| Formula | Theory | Shortest nearest-neighbor distance across the interface [Å] |
|---|---|---|
| I4/mcm W2B(101) on I4/mmm Ba2ZrO4(001) | ML-r²SCAN+rVV10 | 1.99 |
| Fm-3m BaS(100) on F-43m ZnSe(110), fit 2 | ML-r²SCAN+rVV10 | 2.37 |
| Pt(110) (Fm-3m)/Mg4Nb2O9(0001) (P-3c1) | ML-r²SCAN+rVV10 | 2.21 |
| Cmcm Ca3VN3(010) on P42/mnm TiO2(101) | ML-r²SCAN+rVV10 | 2.09 |
| Cr(110) (Im-3m)/GaAs(111)A (F-43m), coincidence cell 3 | ML-r²SCAN+rVV10 | 2.46 |
| PbS(100) (Fm-3m)/TiN(100) (Fm-3m) | ML-r²SCAN+rVV10 | 2.66 |
| Si2N2O(100) (Cmc21)/SrCaSn(001) (Pnma) | ML-r²SCAN+rVV10 | 2.24 |
| F-43m SiC(110) on R-3m NaLuS2(0001) | ML-r²SCAN+rVV10 | 2.70 |
| RbSmSe2(10-14) (R-3m)/VN(100) (Fm-3m), coincidence cell 2 | ML-r²SCAN+rVV10 | 2.53 |
| Sn2S3(001) (Pnma)/CuAlS2(101) (I-42d) | ML-r²SCAN+rVV10 | 2.27 |
| CuI(110) (F-43m)/NdTe(100) (Fm-3m) | ML-r²SCAN+rVV10 | 2.68 |
| GeS(100) (Pnma)/Sb2S3(100) (Pnma) | ML-r²SCAN+rVV10 | 3.24 |
| SrN2O6(100) (Pa-3)/NaLuS2(10-14) (R-3m) | ML-r²SCAN+rVV10 | 2.35 |
| I4/mcm Ta2B(001) on I41/a BaWO4(001) | ML-r²SCAN+rVV10 | 2.06 |
| SiS2(100) (Ibam)/LaOF(001) (P4/nmm) | ML-r²SCAN+rVV10 | 2.82 |
| RbHoO2(0001) (R-3m)/Co2MnSn(110) (Fm-3m) | ML-r²SCAN+rVV10 | 3.60 |
| NbRu(101) (P4/mmm)/BaTiO3(11-20) (R3m) | ML-r²SCAN+rVV10 | 1.99 |
| WSi2(110) (I4/mmm)/Ge(100) (Fd-3m) | ML-r²SCAN+rVV10 | 2.46 |
| PdSi(111) (Pnma)/NbRuSb(110) (F-43m) | ML-r²SCAN+rVV10 | 2.45 |
| Cr(110) (Im-3m)/SrTiO3(110) (Pm-3m) | ML-r²SCAN+rVV10 | 2.00 |
| ZrTe3(001) (P21/m)/LiI(100) (Fm-3m) | ML-r²SCAN+rVV10 | 3.66 |
| GeSe(100) (Pnma)/Ba4As2O(001) (I4/mmm) | ML-r²SCAN+rVV10 | 2.46 |
| Fm-3m Au(111) on Pmn21 Ag3AsS4(010) | ML-r²SCAN+rVV10 | 2.47 |
| Pt(100) (Fm-3m)/Al4CO4(010) (Cmc21) | ML-r²SCAN+rVV10 | 2.02 |